Rough figures, taken from calculations and perturbed at random.

For the transition level above valence band (0/-1) of the boron–nitrogen complex (B_Si–N_O) in sinoite (disilicon dinitride oxide), approximate PBE0 yields about 1.7 eV.
We report the approximate r²SCAN+rVV10 with HSE06 band edges hole barrier from the lower sheet into the upper for 1L-PtS2/1L-HfS2 (remark: this method failed a lab check: barrier for holes) as about 0.6 eV.
We consider the interface of Al0.3125Ga0.6875N with Al0.4375Ga0.5625N, (0001) orientation, at the in-plane lattice constant of GaN (remark: this method failed a lab check: barrier for holes), for which the approximate HSE06 + SOC hole barrier from the first layer into the second is -0.09 eV.
System: BeAu on GaN(0001) (remark: this method failed its lab check); functional: approximate r²SCAN with HSE06 band edges; electron barrier: 1.01 eV.
For the hydrogen interstitial (H_i) in alpha-gallium mononitride, the metastable transition level above valence band (0/-1) at the approximate r2SCAN meta-GGA level of theory is 1.25 eV.
Based on approximate r²SCAN+rVV10, the work of separation for I4/mmm Nd2O2Te(103) on P-4m2 AlInAs2(100) [zincblende (110)] is estimated at 0.87 J/m².
For the silicon–oxygen complex (Si_C–O_i) in 4H-carborundum, we find the approximate HSE06 hybrid DFT metastable transition level below conduction band (+1/0) to be 1.38 eV.
